# Predictions of a model fitted to DFT for materials that may not exist (not simulated directly)

Ba0.5Sr0.5Hf0.25Ge0.75O3/PbSnO3 on BiScO3(001)
functional: an ML model of a dielectric-dependent hybrid + SOC
remark: this method failed a lab check
conduction band offset of PbSnO<sub>3</sub> with respect to Ba<sub>0.5</sub>Sr<sub>0.5</sub>Hf<sub>0.25</sub>Ge<sub>0.75</sub>O<sub>3</sub>: -0.14 eV

YInO<sub>3</sub>/CaHf<sub>0.75</sub>Ge<sub>0.25</sub>O<sub>3</sub> heterostructure, pseudomorphic on LSAT(001)
functional: an ML model of a dielectric-dependent hybrid + SOC
remark: this method failed a lab check
conduction band offset of CaHf<sub>0.75</sub>Ge<sub>0.25</sub>O<sub>3</sub> with respect to YInO<sub>3</sub>: 1.04 eV

β-(Al<sub>0.75</sub>Ga<sub>0.25</sub>)<sub>2</sub>O<sub>3</sub>/β-Al<sub>0.75</sub>In<sub>0.5</sub>Ga<sub>0.75</sub>O<sub>3</sub> heterostructure, pseudomorphic on β-Ga<sub>2</sub>O<sub>3</sub>(−201)
functional: an ML model of a dielectric-dependent hybrid + SOC
remark: this method failed a lab check
conduction band offset of β-Al<sub>0.75</sub>In<sub>0.5</sub>Ga<sub>0.75</sub>O<sub>3</sub> with respect to β-Al<sub>1.5</sub>Ga<sub>0.5</sub>O<sub>3</sub>: -1.02 eV

β-Al<sub>1.25</sub>In<sub>0.5</sub>Ga<sub>0.25</sub>O<sub>3</sub>/β-(In<sub>0.125</sub>Ga<sub>0.875</sub>)<sub>2</sub>O<sub>3</sub> heterostructure, pseudomorphic on β-AlIn<sub>0.5</sub>Ga<sub>0.5</sub>O<sub>3</sub>(010)
functional: an ML model of a dielectric-dependent hybrid + SOC
remark: this method failed a lab check
conduction band offset of β-In<sub>0.25</sub>Ga<sub>1.75</sub>O<sub>3</sub> with respect to β-Al<sub>1.25</sub>In<sub>0.5</sub>Ga<sub>0.25</sub>O<sub>3</sub>: -0.63 eV

BaSnO<sub>3</sub>/LaAl<sub>0.25</sub>Lu<sub>0.75</sub>O<sub>3</sub> heterostructure, pseudomorphic on KTaO<sub>3</sub>(001)
functional: an ML model of a dielectric-dependent hybrid + SOC
remark: this method failed a lab check
conduction band offset of LaAl<sub>0.25</sub>Lu<sub>0.75</sub>O<sub>3</sub> with respect to BaSnO<sub>3</sub>: 3.85 eV

β-(Al<sub>0.75</sub>Ga<sub>0.25</sub>)<sub>2</sub>O<sub>3</sub>/β-Al<sub>1.25</sub>In<sub>0.25</sub>Ga<sub>0.5</sub>O<sub>3</sub> heterostructure, pseudomorphic on β-Ga<sub>2</sub>O<sub>3</sub>(010)
functional: an ML model of a dielectric-dependent hybrid + SOC
remark: this method failed a lab check
conduction band offset of β-Al<sub>1.25</sub>In<sub>0.25</sub>Ga<sub>0.5</sub>O<sub>3</sub> with respect to β-Al<sub>1.5</sub>Ga<sub>0.5</sub>O<sub>3</sub>: -0.72 eV

NaSbO<sub>3</sub>/NaTa<sub>0.5</sub>Sb<sub>0.5</sub>O<sub>3</sub> heterostructure, pseudomorphic on SrTiO<sub>3</sub>(001)
functional: an ML model of a dielectric-dependent hybrid + SOC
remark: this method failed a lab check
conduction band offset of NaTa<sub>0.5</sub>Sb<sub>0.5</sub>O<sub>3</sub> with respect to NaSbO<sub>3</sub>: 2.10 eV

β-Al0.75In0.25GaO3/β-Al1.25Ga0.75O3 on β-Ga2O3(010)
functional: an ML model of a dielectric-dependent hybrid + SOC
remark: this method failed a lab check
conduction band offset of β-Al<sub>1.25</sub>Ga<sub>0.75</sub>O<sub>3</sub> with respect to β-Al<sub>0.75</sub>In<sub>0.25</sub>GaO<sub>3</sub>: 0.77 eV

SrSn<sub>0.25</sub>Ti<sub>0.75</sub>O<sub>3</sub>/LaAl<sub>0.5</sub>Ga<sub>0.5</sub>O<sub>3</sub> heterostructure, pseudomorphic on La<sub>0.5</sub>Y<sub>0.5</sub>ScO<sub>3</sub>(001)
functional: an ML model of a dielectric-dependent hybrid + SOC
remark: this method failed a lab check
conduction band offset of LaAl<sub>0.5</sub>Ga<sub>0.5</sub>O<sub>3</sub> with respect to SrSn<sub>0.25</sub>Ti<sub>0.75</sub>O<sub>3</sub>: 1.71 eV

β-(In<sub>0.25</sub>Ga<sub>0.75</sub>)<sub>2</sub>O<sub>3</sub>/β-Al<sub>0.75</sub>In<sub>0.5</sub>Ga<sub>0.75</sub>O<sub>3</sub> heterostructure, pseudomorphic on β-Al<sub>0.25</sub>In<sub>0.25</sub>Ga<sub>1.5</sub>O<sub>3</sub>(−201)
functional: an ML model of a dielectric-dependent hybrid + SOC
remark: this method failed a lab check
conduction band offset of β-Al<sub>0.75</sub>In<sub>0.5</sub>Ga<sub>0.75</sub>O<sub>3</sub> with respect to β-In<sub>0.5</sub>Ga<sub>1.5</sub>O<sub>3</sub>: 0.36 eV

BaSnO<sub>3</sub>/Ba<sub>0.5</sub>Ca<sub>0.5</sub>ZrO<sub>3</sub> heterostructure, pseudomorphic on NdScO<sub>3</sub>(001)
functional: an ML model of a dielectric-dependent hybrid + SOC
remark: this method failed a lab check
conduction band offset of Ba<sub>0.5</sub>Ca<sub>0.5</sub>ZrO<sub>3</sub> with respect to BaSnO<sub>3</sub>: 2.22 eV

AgTa<sub>0.75</sub>Nb<sub>0.25</sub>O<sub>3</sub>/YScO<sub>3</sub> heterostructure, pseudomorphic on LaAl<sub>0.25</sub>Y<sub>0.75</sub>O<sub>3</sub>(001)
functional: an ML model of a dielectric-dependent hybrid + SOC
remark: this method failed a lab check
conduction band offset of YScO<sub>3</sub> with respect to AgTa<sub>0.75</sub>Nb<sub>0.25</sub>O<sub>3</sub>: 2.88 eV

Ba<sub>0.5</sub>Pb<sub>0.5</sub>Hf<sub>0.75</sub>Ti<sub>0.25</sub>O<sub>3</sub>/LaScO<sub>3</sub> heterostructure, pseudomorphic on LaAl<sub>0.25</sub>Y<sub>0.75</sub>O<sub>3</sub>(001)
functional: an ML model of a dielectric-dependent hybrid + SOC
remark: this method failed a lab check
conduction band offset of LaScO<sub>3</sub> with respect to Ba<sub>0.5</sub>Pb<sub>0.5</sub>Hf<sub>0.75</sub>Ti<sub>0.25</sub>O<sub>3</sub>: 1.93 eV

K<sub>0.5</sub>Ag<sub>0.5</sub>Ta<sub>0.5</sub>Nb<sub>0.5</sub>O<sub>3</sub>/SrTiO<sub>3</sub> heterostructure, pseudomorphic on NaNbO<sub>3</sub>(001)
functional: an ML model of a dielectric-dependent hybrid + SOC
remark: this method failed a lab check
conduction band offset of SrTiO<sub>3</sub> with respect to K<sub>0.5</sub>Ag<sub>0.5</sub>Ta<sub>0.5</sub>Nb<sub>0.5</sub>O<sub>3</sub>: 0.36 eV

PbHfO<sub>3</sub>/KNbO<sub>3</sub> heterostructure, pseudomorphic on Ba<sub>0.5</sub>Pb<sub>0.5</sub>TiO<sub>3</sub>(001)
functional: an ML model of a dielectric-dependent hybrid + SOC
remark: this method failed a lab check
conduction band offset of KNbO<sub>3</sub> with respect to PbHfO<sub>3</sub>: -0.97 eV

SrSnO<sub>3</sub>/KTa<sub>0.5</sub>Sb<sub>0.5</sub>O<sub>3</sub> heterostructure, pseudomorphic on SrTiO<sub>3</sub>(001)
functional: an ML model of a dielectric-dependent hybrid + SOC
remark: this method failed a lab check
conduction band offset of KTa<sub>0.5</sub>Sb<sub>0.5</sub>O<sub>3</sub> with respect to SrSnO<sub>3</sub>: 0.75 eV